Machine-learning estimates, not calculations

compound & theory & remark & interfacial work of separation [J/m^2] \\
\hline
SrMg$_{2}$As$_{2}$(0001) covered by Sb(0001) & ML-predicted r²SCAN+rVV10 & this method failed a lab check: work of separation & 0.6 \\